Within ML-DFT-r2SCAN, GeRu2O5 (space group R3m, #160) is found to have an average linear thermal expansion coefficient at 300 K of 4.8 ×10⁻⁶ K⁻¹.
Within ML-DFT-HSE06, BiSc3O6 (space group Pmc2_1, #26) is found to have an estimated bandgap of 3.75 eV.
The (112) surface plane of Ba4Sn3O10 (space group P-4c2, #116) was studied in ML-DFT-r2SCAN, where its valence band maximum below the vacuum level equals 4.70 eV.
Li on Cd's site in Cd4Te3Se (space group P-43m) was studied in ML-r2SCAN+rVV10 with HSE06 band edges (remark: further charges may be stable), where its (-1/0) level relative to the valence band maximum equals 0.06 eV.
the ZrC(100)/ZrS3 monolayer junction was studied in ML-r2SCAN+rVV10, where its unrelaxed W_sep equals 0.58 J/m².
amorphous Co40La40Ta20 oxide was studied in ML-r2SCAN with HSE06's shift (remark: a learned potential made the glass; this method failed a lab check), where its estimated Tauc-plot optical bandgap equals 4.36 eV.
amorphous Si60Ta31Al9 oxynitride with 17% N was studied in ML-DFT-r2SCAN (remark: a learned potential made the glass), where its ΔE_form equals -2.55 eV/atom.
Within ML-DFT-r2SCAN, LiAlC (space group F-43m, #216) is found to have an effective mass of a hole (m*h) of 0.67 mₑ.